compound, symmetry, system, method, remark, result
Hg5Pd3Na, #129, -, ML-r2SCAN, -, r2SCAN plasma frequency 4.68 eV
amorphous Te0.44Sb0.27Se0.17Ge0.12, -, -, ML-r2SCAN+rVV10, a learned potential made the glass, elastic modulus (E) 20.4 GPa
PuB2O6, C2, -, ML-r2SCAN, -, "κL (avg., isotopically pure, 300 K, r2SCAN-BTE) 4.0 W/(m·K)"
Sn9Ni, #82, -, ML-r2SCAN, -, formation enthalpy 0.05 eV per atom
Pd5CdAs, P4/mmm, -, ML-r2SCAN, -, predicted band gap Eg 0.00 eV
largely disordered LaTc/a-HfO2, -, -, ML-r2SCAN, a learned potential made the glass; this method failed a lab check, gate electrode EWF 3.34 eV
Sc8YLa7Se24, #62, "(100)-oriented surface, from the bulk band edges", ML-HSE06, -, ionisation energy 5.54 eV
TlAu2Na, #63, (310)-oriented surface, ML-r2SCAN, -, work function Φ 3.54 eV
Os6IrTiNa3Cs3O28, #1, -, ML-r2SCAN, -, mh* 22.4 m_e
monolayer GaTe on Hf(0001), -, -, ML-r2SCAN+rVV10 with HSE06 band edges, this method failed a lab check, ΦBn 0.73 eV
Cr5Sc12C15, #189, -, ML-r2SCAN, -, ρ(300 K) 116 μΩ-cm
WSO6, #148, -, ML-r2SCAN, -, bulk modulus K 77 GPa
Cs6Be2Cd4Sn3Hg5Te20, Fddd, temperature: 300, ML-r2SCAN+rVV10, -, "κL (avg., isotopically pure, 300 K, r2SCAN-BTE) 0.240 W/(m·K)"
amorphous aluminum phosphorus hafnium oxynitride (Al0.5P0.37Hf0.13O1.313N0.415), -, -, ML-r2SCAN+rVV10, a learned potential made the glass, density 3.90 g/cm^3
PrCoC6N6, #194, -, ML-r2SCAN, without LO-TO splitting, top zone-centre optical mode 2319 cm⁻¹
WO5Se, #140, -, ML-r2SCAN, -, electron effective mass m* 0.66 m_e